{"formula": "Ag3AuSe2", "sg": "I4132", "xc": "ML-r2SCAN", "electronic dielectric constant": 13.1}
{"formula": "Y₀.₃₂Ta₀.₂₈Hf₀.₂Al₀.₂O₁.₈₈ glass", "xc": "ML-r2SCAN+rVV10", "remark": "a learned potential made the glass", "energy of formation from the elements [eV atom⁻¹]": -3.49}